{"compound": "Mo₂Se₃O", "space_group": "P3m1, #156", "system": "neutral oxygen monovacancy (VO), O-rich chemical potentials", "method": "ML-r2SCAN+rVV10", "formation energy before geometry optimization [eV]": 4.27}
{"compound": "GeSc5Pt4", "space_group": "P4/mmm", "system": "neutral Sc vacancy, Sc-rich", "method": "ML-r²SCAN", "formation energy before geometry optimization [eV]": 2.73}
{"compound": "SrMg2As2", "space_group": "P-3m1", "system": "neutral Mg vacancy, Mg-rich", "method": "ML-r²SCAN", "formation energy before geometry optimization [eV]": 4.07}
{"compound": "Be₃In(BO₃)₃", "space_group": "R-3, #148", "system": "neutral beryllium monovacancy (VBe), Be-rich chemical potentials", "method": "ML-r²SCAN", "formation energy before geometry optimization [eV]": 10.2}
{"compound": "Ge₃Te", "space_group": "Pm-3n, #223", "system": "neutral germanium monovacancy (VGe), Ge-rich chemical potentials", "method": "ML-r²SCAN", "formation energy before geometry optimization [eV]": 1.61}
{"compound": "V₆PdAl₃", "space_group": "P2₁/m, #11", "system": "neutral aluminum monovacancy (v_{Al}), Al-rich chemical potentials", "method": "ML-r²SCAN", "formation energy before geometry optimization [eV]": 3.11}
{"compound": "LaIrMg₃", "space_group": "I4mm, #107", "system": "neutral iridium monovacancy (VIr), Ir-rich chemical potentials", "method": "ML-r²SCAN", "formation energy before geometry optimization [eV]": 2.33}
{"compound": "Ti₉AlGa₃Si₃Ag₄O₃₂", "space_group": "P-1, #2", "system": "neutral oxygen monovacancy (VO), O-rich chemical potentials", "method": "ML-r²SCAN", "formation energy before geometry optimization [eV]": 5.07}
{"compound": "Ca₃CuZrO₆", "space_group": "C2/c, #15", "system": "neutral calcium monovacancy (VCa), Ca-rich chemical potentials", "method": "ML-r²SCAN", "formation energy before geometry optimization [eV]": 8.8}
{"compound": "Ca₃La₃BPd₇Pt", "space_group": "Immm, #71", "system": "neutral platinum monovacancy (VPt), Pt-rich chemical potentials", "method": "ML-r²SCAN", "formation energy before geometry optimization [eV]": 2.50}
{"compound": "Cd₂Al₂O₅", "space_group": "Ima2, #46", "system": "neutral oxygen monovacancy (VO), O-rich chemical potentials", "method": "ML-r²SCAN", "formation energy before geometry optimization [eV]": 4.74}
{"compound": "HfZr2TaN", "space_group": "P4/mmm", "system": "neutral Ta vacancy, Ta-rich", "method": "ML-r²SCAN", "formation energy before geometry optimization [eV]": 2.83}